Surrogate-model predictions

ML-estimated r2SCAN+rVV10 predicts that the cubic ZrB12(100)/trigonal SiTe2(01-11) interface has a work of separation of 1.56 J/m². ML-estimated r2SCAN+rVV10 predicts that Pm-3m NdCd(100) on R-3c LaCuO3(01-12) has a work of separation of 6.34 J/m². ML-estimated r2SCAN+rVV10 gives the hexagonal WC(10-10)/cubic BaMoO3(111) interface a work of separation of 3.77 J/m². ML-estimated r2SCAN+rVV10 gives the tetragonal HfH2(101)/orthorhombic Ag3Sn(001) interface a work of separation of 1.74 J/m². ML-estimated r2SCAN+rVV10 gives the hexagonal HfB2(0001)/rock-salt HoS(100) interface a work of separation of 2.36 J/m². ML-estimated r2SCAN+rVV10 predicts that the tetragonal Si3Ge(110) [diamond structure (100)]/tetragonal InGaP2(112) [zincblende (110)] interface has a work of separation of 1.53 J/m². ML-estimated r2SCAN+rVV10 predicts that the rock-salt GdSb(100)/hexagonal NbSe2(0001) interface has a work of separation of 1.58 J/m². ML-estimated r2SCAN+rVV10 gives the hexagonal Ru(10-11)/cubic BeS(100) interface (remark: this method failed a lab check: work of separation) a work of separation of 2.25 J/m². ML-estimated r2SCAN+rVV10 predicts that the L12 HfIr3(111)/hexagonal WC(10-10) interface has a work of separation of 5.11 J/m². ML-estimated r2SCAN+rVV10 gives the hcp Os(10-11)/Heusler Co2FeSi(100) interface a work of separation of 5.41 J/m². ML-estimated r2SCAN+rVV10 predicts that a NiAl(110) coating on Mo-terminated MoB2(0001) (remark: this method has passed no lab check, and failed one on pairs that react) has a work of separation of 4.17 J/m². ML-estimated r2SCAN+rVV10 predicts that the tetragonal Ti5Si4(101)/hexagonal Co(0001) interface has a work of separation of 3.98 J/m². ML-estimated r2SCAN+rVV10 gives Im-3m W(100) on Pm-3m VRh3(110) a work of separation of 5.87 J/m². ML-estimated r2SCAN+rVV10 gives the fcc Co(110)/orthorhombic Sr2SnS4(100) interface (remark: this method failed a lab check: work of separation) a work of separation of 1.46 J/m². ML-estimated r2SCAN+rVV10 predicts that the tetragonal Mn2Au(103)/trigonal SrZn2P2(10-11) interface (remark: this method failed a lab check: work of separation) has a work of separation of 1.33 J/m². ML-estimated r2SCAN+rVV10 gives Nb(110) on ThO2(110) (fluorite structure) (remark: this method failed a lab check: a work of adhesion's change between two substrates) a work of separation of 1.39 J/m².